ML-r2SCAN gives Zn₂SrBa₃As₄ (P2₁/m, no. 11) a vibrational free energy (600 K) of -215 meV/atom. ML-r2SCAN shifted to the HSE06 gap gives PtBi₂BaO₆ (R3, no. 146) a refractive index at 589 nm of 2.63.